Neural-network predictions for known or invented materials (not first-principles results).

- a-Al0.7Lu0.24Si0.06O1.418N0.075: ML-r²SCAN+rVV10 (remark: a learned potential made the glass) density (d) 4.84 g/cm³
- amorphous Ti53Ta25Sc22 oxide: ML-r²SCAN+rVV10 (remark: a learned potential made the glass) density (d) 5.19 g/cm³
- Co63Si21P16 amorphous alloy (at.%): ML-DFT-r2SCAN (remark: a learned potential made the glass) density (d) 7.27 g/cm³
- a-Ge15Te23Se23S39 (at.%): ML-r²SCAN+rVV10 (remark: a learned potential made the glass) density (d) 3.88 g/cm³